ML-r2SCAN predicts that Sr3CaVPd5 [Fmm2] has an elastic stiffness C44 of 23 GPa. ML-r2SCAN predicts that Nb₂Ru₃Pd₃ [Pmmm, orthorhombic] has an elastic stiffness C44 of 171 GPa. ML-r2SCAN gives Zn₃Ni₃Mo₂O₁₂ [P4̄3n, cubic] an elastic stiffness C44 of 53 GPa. ML-r2SCAN gives Sc₂GdNi₃Ge₃ [Pm, monoclinic] an elastic stiffness C44 of 77 GPa. ML-r2SCAN predicts that Hf₃Mg₃Sc₂Ti₂B₂₀ [I4̄m2, tetragonal] has an elastic stiffness C44 of 157 GPa. ML-r2SCAN predicts that Ba₁₂CaAu₆ [P6̄m2, hexagonal] has an elastic stiffness C44 of 6 GPa. ML-r2SCAN gives La5Co2B5Ir15Pd3 [P6/mmm] an elastic stiffness C44 of 81 GPa. ML-r2SCAN gives ZrIrSc [P6̄2m, hexagonal] an elastic stiffness C44 of 39 GPa. ML-r2SCAN predicts that PtNiCuSn [F4̄3m, cubic] has an elastic stiffness C44 of 72 GPa. ML-r²SCAN+U predicts that NdZnFe₂O₆ [Pnma, orthorhombic] has an elastic stiffness C44 of 76 GPa. ML-r2SCAN gives ordered Hf₀.₂Zr₀.₈Zn [P4/mmm, tetragonal] an elastic stiffness C44 of 81 GPa. ML-r²SCAN+rVV10 predicts that Al₂Cr₁₆Fe₆Sn₉Ge₃ [C2/c, monoclinic] has an elastic stiffness C44 of 56 GPa. ML-r2SCAN predicts that CaCdPd₂Ge₂ [P3̄m1, trigonal] has an elastic stiffness C44 of 24 GPa. ML-r2SCAN predicts that La₂RhSn₈ [P4/mmm, tetragonal] has an elastic stiffness C44 of 31 GPa. ML-r2SCAN predicts that LaNiCu₂Al [Imm2, orthorhombic] has an elastic stiffness C44 of 33 GPa. ML-r2SCAN gives TiMoP₂ [Imm2, orthorhombic] an elastic stiffness C44 of 146 GPa. ML-r2SCAN predicts that CaRh₅P₂ [Immm, orthorhombic] has an elastic stiffness C44 of 56 GPa. ML-r2SCAN gives Dy₂PbN [P6₃/mmc, hexagonal] an elastic stiffness C44 of 58 GPa. ML-r2SCAN predicts that La₂Mn₃NiGe₄ [Amm2, orthorhombic] has an elastic stiffness C44 of 63 GPa. ML-r²SCAN+rVV10 predicts that Hf₂GaS [Cmcm, orthorhombic] has an elastic stiffness C44 of 73 GPa. ML-r2SCAN gives SrMg₄Al₂In₇Ga [R3̄m, rhombohedral] an elastic stiffness C44 of 15 GPa. ML-r2SCAN gives BaY₂Mg₉ [R3̄m, rhombohedral] an elastic stiffness C44 of 22 GPa. ML-r²SCAN+rVV10 predicts that Si12F18NiO4 [P-1] has an elastic stiffness C44 of 10 GPa. ML-r²SCAN+rVV10 predicts that Hf₆IrSe₅ [C2/m, monoclinic] has an elastic stiffness C44 of 67 GPa. ML-r2SCAN gives La₂Ni₃GaSi₄ [P4̄m2, tetragonal] an elastic stiffness C44 of 87 GPa. ML-r2SCAN predicts that Hf₂TiZn₃ [P4/mmm, tetragonal] has an elastic stiffness C44 of 93 GPa. ML-r2SCAN predicts that Mg₄Pt₂Zn [R3̄m, rhombohedral] has an elastic stiffness C44 of 29 GPa. ML-r2SCAN predicts that RuSiSb [P4/nmm, tetragonal] has an elastic stiffness C44 of 72 GPa. ML-r2SCAN gives Sc₃Nb₆Al₂Br₁₈F₂ [Imma, orthorhombic] an elastic stiffness C44 of 13 GPa. ML-r2SCAN gives Ba4Al2O9 [P-1] an elastic stiffness C44 of 32 GPa. ML-r2SCAN predicts that Ti₃GaGe₃MoN₄ [P3m1, trigonal] has an elastic stiffness C44 of 79 GPa. ML-r2SCAN predicts that CaAlGeAt [P3m1, trigonal] has an elastic stiffness C44 of 15 GPa.